# Values estimated by a neural network for possibly hypothetical materials (not calculations)

Q: What does ML-DFT (r2SCAN) give for Ti7GeV16O56 [R-3]?
A: The shear modulus is 36.3 GPa.

Task: estimate the ML-DFT (r2SCAN) result for Na<sub>8</sub>Al<sub>2</sub>O<sub>7</sub> [No. 14].
Answer: shear modulus 33.9 GPa

Q: What does ML-DFT (r2SCAN) give for Y<sub>3</sub>Ti<sub>12</sub>W<sub>2</sub>N<sub>15</sub> [No. 146]?
A: The shear modulus is 159 GPa.

Q: What does ML-r2SCAN+rVV10 give for Cs<sub>2</sub>Hg<sub>3</sub>Te<sub>4</sub> [No. 72]?
A: The shear modulus is 9.0 GPa.

Task: estimate the ML-DFT (r2SCAN) result for Ca<sub>2</sub>Ni<sub>3</sub>In [No. 71].
Answer: shear modulus 33.0 GPa

Q: What does ML-r2SCAN+D4 give for Y6TlInTe4 [P2/m]?
A: The shear modulus is 32.9 GPa.

Task: estimate the ML-r2SCAN+U result for Ca<sub>6</sub>Hf<sub>2</sub>Zr<sub>2</sub>Te<sub>7</sub>O<sub>7</sub> [No. 139].
Answer: shear modulus 31.9 GPa

Task: estimate the ML-DFT (r2SCAN) result for WTiO<sub>5</sub> [No. 15].
Answer: shear modulus 61 GPa